formula; method; remark; estimated Tauc-plot optical bandgap [eV]
amorphous indium-tellurium-selenium (12 at.% In, 70 at.% Te and 18 at.% Se); ML-r2SCAN with HSE06's shift; "a learned potential made the glass; this method failed a lab check"; 0.64
amorphous B67Cu33 oxide; ML-r2SCAN with HSE06's shift; "a learned potential made the glass; this method failed a lab check"; 4.53
amorphous Si81Y19 oxide; ML-r2SCAN with HSE06's shift; "a learned potential made the glass; this method failed a lab check"; 6.67
amorphous Si-B-Bi-O (cation ratio Si:B:Bi = 45:28:27); ML-r2SCAN with HSE06's shift; "a learned potential made the glass; this method failed a lab check"; 4.58
amorphous silicon-antimony-selenium (63 at.% Si, 18 at.% Sb and 19 at.% Se); ML-r2SCAN with HSE06's shift; "a learned potential made the glass; this method failed a lab check"; 0.99
amorphous (Ti0.67Zr0.33)O2; ML-r2SCAN with HSE06's shift; "a learned potential made the glass; this method failed a lab check"; 4.13
amorphous Al46Nb36In18 oxide; ML-r2SCAN with HSE06's shift; "a learned potential made the glass; this method failed a lab check"; 4.35
amorphous Nb56Co44 oxide; ML-r2SCAN with HSE06's shift; "a learned potential made the glass; this method failed a lab check"; 4.02
amorphous Si28.2La12.7O26.6N32.5; ML-r2SCAN with HSE06's shift; "a learned potential made the glass; this method failed a lab check"; 4.31
amorphous silver-arsenic-selenium (54 at.% Ag, 37 at.% As and 9 at.% Se); ML-r2SCAN with HSE06's shift; "a learned potential made the glass; this method failed a lab check"; 0.78
amorphous Si53Na47 oxynitride with 73% N; ML-r2SCAN with HSE06's shift; "a learned potential made the glass; this method failed a lab check"; 4.11
amorphous Si66K34 oxide; ML-r2SCAN with HSE06's shift; "a learned potential made the glass; this method failed a lab check"; 6.00
amorphous Ga43Si33B24 oxide; ML-r2SCAN with HSE06's shift; "a learned potential made the glass; this method failed a lab check"; 4.79
amorphous Lu45Hf36Al19 oxynitride with 50% N; ML-r2SCAN with HSE06's shift; "a learned potential made the glass; this method failed a lab check"; 3.41
amorphous germanium-arsenic-antimony-tellurium (24 at.% Ge, 31 at.% As, 5 at.% Sb and 40 at.% Te); ML-r2SCAN with HSE06's shift; "a learned potential made the glass; this method failed a lab check"; 0.57
amorphous Ca18.8Si18Sr5O55.3N2.9; ML-r2SCAN with HSE06's shift; "a learned potential made the glass; this method failed a lab check"; 5.56
amorphous Si-Ti-La-O (cation ratio Si:Ti:La = 49:27:24); ML-r2SCAN with HSE06's shift; "a learned potential made the glass; this method failed a lab check"; 4.55
amorphous germanium-silicon-tellurium-selenium (39 at.% Ge, 29 at.% Si, 23 at.% Te and 9 at.% Se); ML-r2SCAN with HSE06's shift; "a learned potential made the glass; this method failed a lab check"; 0.67
amorphous Hf85La8Ti7 oxide; ML-r2SCAN with HSE06's shift; "a learned potential made the glass; this method failed a lab check"; 4.58
amorphous Ta-doped SiO2 (23 cation % Ta); ML-r2SCAN with HSE06's shift; "a learned potential made the glass; this method failed a lab check"; 5.48
amorphous magnesium-germanium-silicon-tellurium (6 at.% Mg, 48 at.% Ge, 39 at.% Si and 7 at.% Te); ML-r2SCAN with HSE06's shift; "a learned potential made the glass; this method failed a lab check"; 0.79
amorphous magnesium-sulfur (43 at.% Mg and 57 at.% S); ML-r2SCAN with HSE06's shift; "a learned potential made the glass; this method failed a lab check"; 3.73
amorphous hafnium-germanium-arsenic-antimony (31 at.% Hf, 21 at.% Ge, 8 at.% As and 40 at.% Sb); ML-r2SCAN with HSE06's shift; "a learned potential made the glass; this method failed a lab check"; 1.45
amorphous Zr-doped Ta2O5 (7 cation % Zr); ML-r2SCAN with HSE06's shift; "a learned potential made the glass; this method failed a lab check"; 4.67